ML-r2SCAN meta-GGA gives Sc<sub>8</sub>Mn<sub>15</sub>AlSi<sub>3</sub>Ni<sub>4</sub> (No. 139) a shear modulus of elasticity of 65 GPa.